Estimates from a network trained on simulations for known or invented materials.

ML-r²SCAN run on Pt4Sr4Si(101) surface in #86 finished: work function = 2.52 eV